Output of a DFT surrogate for materials that may not exist (not calculations):

When non-crystalline Ga16Ge8Sb11Se65 (at.%) is calculated with ML-r2SCAN+D3 (remark: a learned potential made the glass), the formation energy per atom is -0.33 eV/atom.
When non-crystalline (SrO)0.81(SiO2)0.19 is calculated with ML-r2SCAN (remark: a learned potential made the glass), the formation energy per atom is -3.02 eV/atom.